Properties predicted by machine learning for materials that may not exist:

At the ML-r²SCAN+D4 level, YAlI2Br4 [P-1] shows a bulk modulus B0 of 8.0 GPa. At the ML-r²SCAN+rVV10 level, a-Hf0.7Mg0.22Al0.08O1.74 (remark: a learned potential made the glass) shows an elastic modulus (E) of 148 GPa. According to ML-r²SCAN+rVV10, the 1T-TaSe2–ML InSe interface has an unrelaxed work of separation W_sep of 0.24 J/m². At the ML-r²SCAN with HSE06 band edges level, substitutional Mg on the Lu site in lutetium orthovanadate [I41/a] (in the growth regime where the defect forms most readily) (remark: further charges may be stable) shows an energy of defect formation with the Fermi level at the gap centre of 1.08 eV. At the ML-r²SCAN with HSE06's shift level, a-Zr0.6Mg0.2B0.14Li0.06O1.64 (remark: a learned potential made the glass; this method failed a lab check) shows a predicted E_Tauc of 5.28 eV. At the ML-r²SCAN level, Ca2Cu3Ge2 [C2/m] shows a ΔHf of -0.35 eV per atom. At the ML-r²SCAN level, crystalline NbTa on amorphous HfO2 (remark: a learned potential made the glass; this method failed a lab check) shows an effective workfunction Φ_eff of 3.76 eV. At the ML-r²SCAN level, ZrH/Si(001), with interfacial C shows an areal energy density of the interface of -0.14 J/m². According to ML-r²SCAN with HSE06 band edges, Cl on O's site in CdTa2O6 [Pbcn] (in the growth that favours it most) (remark: further charges may be stable) has an energy of defect formation with the Fermi level at the gap centre of 0.72 eV. According to ML-r²SCAN, Y and Ge on each other's sites in Y3Ag4Ge2Si2 [Immm] (charge: 0) has an energy required to interchange two atoms on nearby lattice sites of 3.44 eV. According to ML-r²SCAN, In and Pd on each other's sites in Pd4Pt4In [I4/mmm] (charge: 0) has an energy required to interchange two atoms on nearby lattice sites of 0.42 eV. At the ML-r²SCAN level, NaMo2Se4 [P-1] shows a shear modulus μ of 23.3 GPa. At the ML-r²SCAN level, amorphous SiO2/HfO2 with an oxide layer of 50% B and 50% Ca (remark: a learned potential made the glass; this method failed a lab check; the HfO2 is largely crystalline) shows a threshold voltage shift of -0.605 V. At the ML-r²SCAN level, Rh and Sc on each other's sites in Sc2Rh3Ge5 [Cmc21] (charge: 0) shows an energy required to interchange two atoms on nearby lattice sites of 1.81 eV. According to ML-r²SCAN+rVV10, a (110) slab of AgZn2InS4 [Pmn21] has an ionization potential (IP) of 6.15 eV. At the ML-r²SCAN with HSE06 band edges level, Ca on the K site in K6CaCl8 [Fm-3m] (remark: further charges may be stable) shows a (+/0) thermodynamic transition level above the valence band edge of 6.14 eV.